Estimates, from a fitted model

Columns: ML-estimated energy gap [eV]; ML-estimated total thermal conductivity [W/(m K)]; ML-estimated Debye temperature θ_D [K]; ML-estimated heat of formation [eV atom⁻¹]; ML-estimated bulk modulus [GPa]
Mo3ZnMnS8, 1.0 3.67 330 -0.93 77
K2Er2Ti3O10, 3.4 1.97 510 -3.32 139
Ga0.45Cd0.57Sb0.43Te0.55, 1.1 3.04 190 -0.34 47.0
BN0.9828O0.0172, 6.1 309 1600 -1.36 280
LiH6PO6, 7.2 1.00 440 -1.59 29.5
Pd2SnSe6, 0.8 4.37 190 -0.34 37.6
InCd4As1.35Cl4.65, 2.5 0.71 180 -0.90 31.1
PbBi0.98As0.02O2Br, 2.5 0.72 180 -1.26 50.0
VYS2O8 [Aem2], 2.8 2.33 410 -2.25 54
Pr1.2Nd0.8Sn2O7, 4.3 2.68 480 -2.86 182
Cd4YbS8 [F-43m], 1.8 1.74 240 -0.88 64
K3NaSn2.7Ge0.3Se8, 2.1 0.62 150 -0.87 15.9
Hg2C2S3Br4, 2.8 0.66 120 -0.13 12.0
LiInCl4O12, 6.2 1.39 250 -0.46 18.3
Zn4CuAs4, 0.9 4.22 290 -0.24 67
La6Mg(GeSe7)2, 1.9 0.75 230 -1.72 54
Na2Mn0.5Cd0.5Te2, 2.2 1.03 160 -0.84 23.9
TiYbClO3, 3.5 3.23 380 -3.32 101
AgIn0.8Y0.2Se2 [I-42d], 1.4 0.467 170 -0.61 46.6
Ca3P2, 1.7 3.87 360 -1.28 48.4
HoNb0.85Sb0.15O4, 4.5 2.26 430 -3.34 170
LaMn0.6Fe0.4O3, 1.0 3.04 420 -2.92 141
K0.8Fe1.52Al0.08O2, 1.6 3.60 380 -1.71 78
Si1.84Sn0.16H6S, 5.0 3.34 240 -0.10 7.4